# Machine-learning estimates for real and hypothetical materials (not calculations)

BaSnO₃/PbHfₓTi₁₋ₓO₃ (x = 0.5) heterojunction, (001) orientation, at the in-plane lattice constant of SrTiO₃ / an ML model of a dielectric-dependent hybrid+SOC (remark: this method failed a lab check) / CBO (PbHf₀.₅Ti₀.₅O₃ relative to BaSnO₃) 1.01 eV
Fm-3m Al(100) on Cmcm InBr(010), fit 2 / ML-r2SCAN+rVV10 (remark: this method failed a lab check) / interface separation energy 0.44 J m-2
PbSnO3/PbTiO3 on PbSnO3(001) / an ML model of a dielectric-dependent hybrid+SOC (remark: this method failed a lab check) / VBO (PbSnO₃ relative to PbTiO₃) -0.46 eV
glassy Hf₀.₅₄Ta₀.₂₈Y₀.₁₈O₂.₀₅ / ML-r2SCAN+rVV10 (remark: a learned potential made the glass) / density ρ 8.40 g/cm³